Machine-learning estimates, not calculations

We ran surrogate r2SCAN+rVV10 on the Co(0001) (P63/mmc)/MoP(10-11) (P-6m2) interface and found that its interfacial work of separation is 4.07 J m⁻².